## Fe(110)/Sr-terminated SrHfO₃(010) interface
ML-r2SCAN+rVV10 results
remark: this method failed a lab check
work of separation: 1.24 J/m²

## V(110) on Ga2O3(010) (β-gallia structure)
ML-r2SCAN+rVV10 results
remark: this method failed a lab check
work of separation: 3.83 J/m²

## Cu(111)/MoSi₂(001) interface
ML-r2SCAN+rVV10 results
remark: this method failed a lab check
work of separation: 3.31 J/m²

## Cu₃Au(111)/Sc₂O₃(110) interface
ML-r2SCAN+rVV10 results
remark: this method failed a lab check
work of separation: 1.02 J/m²

## RuAl(110)/Si₂N₂O(010) interface
ML-r2SCAN+rVV10 results
remark: this method failed a lab check
work of separation: 2.39 J/m²

## Fe(110)/Ni₂B(112) interface
ML-r2SCAN+rVV10 results
remark: this method failed a lab check
work of separation: 4.55 J/m²

## Cd(0001)/Al-terminated Ti₂AlN(0001) interface
ML-r2SCAN+rVV10 results
remark: this method failed a lab check
work of separation: 1.40 J/m²

## Ni(001)/SnO₂(101) interface
ML-r2SCAN+rVV10 results
remark: this method failed a lab check
work of separation: 2.53 J/m²

## CuPd(110)/TaC(001) interface
ML-r2SCAN+rVV10 results
remark: this method failed a lab check
work of separation: 2.87 J/m²

## In(101)/BaO-terminated BaTiO₃(001) interface
ML-r2SCAN+rVV10 results
remark: this method failed a lab check
work of separation: 0.57 J/m²

## Au(111)/BeO(10−10) interface
ML-r2SCAN+rVV10 results
remark: this method failed a lab check
work of separation: 0.56 J/m²

## CuZn(110) on TiO2-ended SrTiO3(001) (cubic perovskite structure)
ML-r2SCAN+rVV10 results
remark: this method failed a lab check
work of separation: 0.94 J/m²

## Pt(111)/LiGaO₂(100) interface
ML-r2SCAN+rVV10 results
remark: this method failed a lab check
work of separation: 1.90 J/m²

## K(110)/LiNbO₃(11−20) interface
ML-r2SCAN+rVV10 results
remark: this method failed a lab check
work of separation: 0.71 J/m²

## Pb(001)/MgWO₄(010) interface
ML-r2SCAN+rVV10 results
remark: this method failed a lab check
work of separation: 0.34 J/m²

## Rh(111) on SrHfO3(001) (orthorhombic perovskite structure)
ML-r2SCAN+rVV10 results
remark: this method failed a lab check
work of separation: 1.57 J/m²

## CuAu(101) on Nb-ended Nb2AlC(0001) (211 MAX structure)
ML-r2SCAN+rVV10 results
remark: this method failed a lab check
work of separation: 4.12 J/m²

## NiAl(110) on SiO2(100) (rutile structure)
ML-r2SCAN+rVV10 results
remark: this method failed a lab check
work of separation: 0.26 J/m²

## Nb(110)/Na₂O(111) interface
ML-r2SCAN+rVV10 results
remark: this method failed a lab check
work of separation: 0.53 J/m²

## TiN(001)/LaGaO₃(100) interface
ML-r2SCAN+rVV10 results
remark: this method failed a lab check
work of separation: 1.55 J/m²

## Al(111)/TiC(110) interface
ML-r2SCAN+rVV10 results
remark: this method failed a lab check
work of separation: 3.90 J/m²

## Tl(0001)/TiC(110) interface
ML-r2SCAN+rVV10 results
remark: this method failed a lab check
work of separation: 1.89 J/m²

## Sn(100)/YF₃(001) interface
ML-r2SCAN+rVV10 results
remark: this method failed a lab check
work of separation: 0.41 J/m²

## Rh(001)/Ga-terminated Ti₂GaC(0001) interface
ML-r2SCAN+rVV10 results
remark: this method failed a lab check
work of separation: 4.99 J/m²

## CoAl(110)/TaN-terminated ε-TaN-structured TaN(0001) interface
ML-r2SCAN+rVV10 results
remark: this method failed a lab check
work of separation: 2.69 J/m²

## Zn(0001)/NiSi₂(110) interface
ML-r2SCAN+rVV10 results
remark: this method failed a lab check
work of separation: 1.37 J/m²

## RuAl(110) on HfSiO4(100) (zircon structure)
ML-r2SCAN+rVV10 results
remark: this method failed a lab check
work of separation: 1.08 J/m²

## Ga(010)/Mo₂N(001) interface
ML-r2SCAN+rVV10 results
remark: this method failed a lab check
work of separation: 2.46 J/m²

## Pd(111)/Sc₂O₃(110) interface
ML-r2SCAN+rVV10 results
remark: this method failed a lab check
work of separation: 1.36 J/m²

## Au(001)/Si-terminated W₅Si₃(110) interface
ML-r2SCAN+rVV10 results
remark: this method failed a lab check
work of separation: 2.50 J/m²

## CuAu(101) on YAlO3(100) (orthorhombic perovskite structure)
ML-r2SCAN+rVV10 results
remark: this method failed a lab check
work of separation: 1.09 J/m²

## Cd(0001) on LaAlO3(11−20) (rhombohedral perovskite structure)
ML-r2SCAN+rVV10 results
remark: this method failed a lab check
work of separation: 0.63 J/m²